Learned estimates of DFT results for real and hypothetical materials (not calculations).

monoclinic Ni8H5NO6 in #15 by ML-HSE06 -> predicted bandgap energy 2.86 eV
monoclinic YBS3 in #14 by ML-HSE06 -> predicted bandgap energy 2.96 eV
hexagonal RbNbS2 in #194 by ML-HSE06 -> predicted bandgap energy 1.11 eV
rhombohedral Na3Ag3MgBr8 in #166 by ML-HSE06 -> predicted bandgap energy 3.73 eV
KCu3Sn2O6 in C2/m by ML-HSE06 -> predicted bandgap energy 2.02 eV
Ca2TmInSe5 in Cmc21 by ML-HSE06 (remark: 4f levels left out) -> predicted bandgap energy 2.24 eV
monoclinic Sc4CrTe3 in #12 by ML-HSE06 -> predicted bandgap energy 0.00 eV
triclinic NiWN2 in #1 by ML-GW (G₀W₀@HSE06) -> predicted bandgap energy 0.35 eV
rhombohedral Sr2Cr2Cu2Ru3O15 in #160 by ML-HSE06 -> predicted bandgap energy 0.20 eV
orthorhombic CH5BN2S in #62 by ML-HSE06 -> predicted bandgap energy 5.09 eV
trigonal SrCaIrO6 in #163 by ML-HSE06 -> predicted bandgap energy 0.67 eV
orthorhombic germanium selenide (GeSe) in #62 by ML-HSE06+D3 -> predicted bandgap energy 1.31 eV
Sr2PtPI in R3m by ML-HSE06 -> predicted bandgap energy 0.00 eV
tetragonal La3RuON4 in #127 by ML-HSE06 -> predicted bandgap energy 0.00 eV
triclinic K2Sb2P4Se9S3 in #2 by ML-HSE06 -> predicted bandgap energy 2.32 eV
Cd5TeS4 in R3m by ML-HSE06+D3 -> predicted bandgap energy 0.65 eV